Estimated by a model fitted to DFT

Crystal	Space group	Case	Method	Remark	Result
ferroelectric orthorhombic hafnium oxide	-	Br-on-O substitution neighboring a Sr-on-Hf substitution	ML-HSE06 hybrid DFT	shallow levels aren't counted	transition level below conduction band (+4/+3) 5.73 eV
wurtzite aluminum nitride	P63mc	migration of the Se_N–Va_N pair, 2+ charge state	ML-predicted r2SCAN meta-GGA	-	migration barrier 4.8 eV
cuprite (cuprous oxide)	-	Ge-on-Cu substitution neighboring a Zn-on-Cu substitution	surrogate HSE06 hybrid DFT	shallow levels aren't counted	transition level above valence band (+1/0) 1.26 eV
β-gallium oxide	C2/m	Mo-on-Ga substitution neighboring interstitial H	estimated HSE06 hybrid DFT	shallow levels aren't counted	transition level above valence band (+4/+3) 1.08 eV
HfSiO4	I41/amd	Co migration by the interstitial mechanism, zircon-type, charge +2	ML-predicted HSE06 hybrid DFT	-	migration barrier 0.61 eV
IGZO (InGaZnO4)	P2/m	La-on-Ga substitution neighboring a Te-on-O substitution, ordered alloy phase	surrogate HSE06 hybrid DFT	shallow levels aren't counted	transition level above valence band (+5/+4) 0.12 eV
C-type yttrium oxide	-	Hf-on-Y substitution neighboring interstitial N	ML-predicted HSE06 hybrid DFT	shallow levels aren't counted	transition level above valence band (+1/0) 2.25 eV
wurtzite gallium nitride	P63mc	Nb-on-Ga substitution neighboring interstitial F	ML-HSE06 hybrid DFT	shallow levels aren't counted	transition level below conduction band (+1/0) 0.73 eV
β-Si3N4	P63/m	Te on N's site next to a vacancy of N	ML-predicted HSE06 hybrid DFT	-	binding energy (positive if they attract) (Te_N(0) + v_N(-1) → Te_N–v_N(-1)) 2.77 eV
3C-silicon carbide	-	Co-on-C substitution neighboring interstitial Ni	ML-estimated HSE06 hybrid DFT	-	binding energy (positive if they attract) (between neutral defects) 0.96 eV
zinc-blende GaAs	F-43m	Re on Ga's site next to Ta on Ga's site	ML-estimated HSE06 hybrid DFT	-	binding energy (positive if they attract) (Fermi level at mid-gap) 0.32 eV
zinc blende Si0.5Ge0.5	-	Sn-on-Ge substitution neighboring a vacant Si site, ordered alloy phase	estimated HSE06 hybrid DFT	-	binding energy (positive if they attract) (Sn_Ge(0) + v_Si(0) → Sn_Ge–v_Si(0)) 0.78 eV
Si2N2O	Cmc21	C on N's site next to interstitial Cu	ML-HSE06 hybrid DFT	-	binding energy (positive if they attract) (C_N(-1) + Cu_i(-1) → C_N–Cu_i(-2)) -0.23 eV
wurtzite zinc oxide	-	Ag-on-Zn substitution neighboring a Sb-on-Zn substitution	surrogate HSE06 hybrid DFT	-	binding energy (positive if they attract) (Ag_Zn(-1) + Sb_Zn(+3) → Ag_Zn–Sb_Zn(+2)) 1.48 eV
quartz (silica)	P3221	Se-on-O substitution neighboring interstitial N	estimated HSE06 hybrid DFT	-	binding energy (positive if they attract) (between neutral defects) 0.54 eV
cubic ceria	-	Re-on-Ce substitution neighboring a Se-on-O substitution	estimated HSE06 hybrid DFT	shallow levels aren't counted	transition level above valence band (+2/+1) 2.58 eV
zinc blende ZnS	-	Nb-on-Zn substitution neighboring interstitial F	ML-estimated HSE06 hybrid DFT	shallow levels aren't counted	transition level above valence band (+1/0) 0.06 eV
tetragonal tin monoxide	P4/nmm	Ta_i diffusion, 1+ charge state	ML-estimated HSE06 hybrid DFT	-	migration barrier 1.04 eV
diamond cubic Si	Fd-3m	Zn on Si's site next to interstitial Mn	surrogate HSE06 hybrid DFT	-	binding energy (positive if they attract) (Zn_Si(-2) + Mn_i(+1) → Zn_Si–Mn_i(-1)) 1.5 eV
2H-molybdenum disulfide	P63/mmc	Sn-on-Mo substitution neighboring a vacant S site	estimated HSE06 hybrid DFT	shallow levels aren't counted	transition level above valence band (-1/-2) 0.77 eV
boron nitride (BN)	F-43m	Li-on-B substitution neighboring a S-on-N substitution	ML-HSE06 hybrid DFT	shallow levels aren't counted	transition level below conduction band (+1/0) 4.97 eV
corundum (alumina)	-	C-on-Al substitution neighboring a K-on-Al substitution	ML-predicted HSE06 hybrid DFT	-	binding energy (positive if they attract) (Fermi level at the conduction band's bottom) 0 eV
cubic indium oxide	-	Ga-on-O substitution neighboring a Zr-on-In substitution	ML-estimated HSE06 hybrid DFT	-	binding energy (positive if they attract) (Ga_O(+3) + Zr_In(+1) → Ga_O–Zr_In(+4)) -1.02 eV
monoclinic ZrO2	P21/c	As on Zr's site next to interstitial C	surrogate HSE06 hybrid DFT	-	binding energy (positive if they attract) (As_Zr(+1) + C_i(0) → As_Zr–C_i(+1)) 2.02 eV
zinc blende gallium phosphide	F-43m	Ta_i diffusion, 1+ charge state	surrogate r2SCAN meta-GGA	-	migration barrier 1.57 eV
wurtzite beryllium oxide	P63mc	interstitial vanadium diffusion, neutral charge state	ML-predicted r2SCAN meta-GGA	-	migration barrier 1.54 eV